Values estimated by a neural network.

Q: What does ML-r²SCAN give for Fe₆Ag₆Pd₈Pt₃Rh₄ (R3̄m)?
A: The plasma frequency is 4.55 eV.